Estimated by a model fitted to DFT

surrogate HSE06 predicts that arsenic in place of one silicon atom paired with germanium at a silicon site in silicon has a neutral binding energy of -0.01 eV. ML-predicted HSE06 gives Be on Ge's site next to Fe on Ge's site in alpha-quartz GeO2 an energy lowering upon pairing, Be_Ge(+1) + Fe_Ge(+1) → Be_Ge–Fe_Ge(+2) of 0.74 eV. surrogate HSE06 predicts that a complex of Ti substituting for Si and Ni at an interstitial site at nearest-neighbour separation in 4H-SiC has a binding energy of the +1 complex of 0.5 eV. estimated HSE06 predicts that one C atom in place of a host O atom with a single W atom replacing Hf as its nearest neighbour in baddeleyite-type HfO2 has a binding energy, neutral complex from neutral partners of 3.41 eV. ML-predicted HSE06 predicts that the nearest-neighbour pair of the Ga-on-Al substitution and an interstitial Ni atom in wurtzite AlN has a binding energy for all-neutral constituents of 0.12 eV. estimated HSE06 predicts that interstitial Fe next to interstitial H in β-Si3N4 [P63/m] has a binding energy associated with Fe_i(+1) + H_i(+1) → Fe_i–H_i(+2) of -0.57 eV. estimated HSE06 gives a rhenium atom occupying a silicon site paired with sulfur in place of one oxygen atom in α-quartz SiO2 a pair binding energy at total charge +1 of 0.79 eV. surrogate HSE06 gives Ta at a site normally held by Ga directly beside a single S atom replacing O in β-Ga2O3 an energy gain upon S_O(0) + Ta_Ga(+2) → S_O–Ta_Ga(+2) of -0.37 eV. ML-predicted HSE06 predicts that the Se-on-C substitution with N on the C sublattice as its nearest neighbour in cubic diamond (C) has a binding energy (positive if they attract) (N_C(0) + Se_C(0) → N_C–Se_C(0)) of 2.29 eV. ML-predicted HSE06 gives a nearest-neighbor pair of Y replacing a Zn atom and La substituting for Zn in zincite (ZnO) an equilibrium binding energy at the valence band's top of -0.39 eV. surrogate HSE06 gives Ni replacing a Ti atom paired with a V_O vacancy in tetragonal SrTiO3 a neutral complex dissociation energy of 5.27 eV. estimated HSE06 predicts that substitutional N on the As sublattice paired with Ta in place of one Ga atom in zinc-blende GaAs has a binding energy (positive if they attract) (Fermi level at the valence band's top) of -0.07 eV.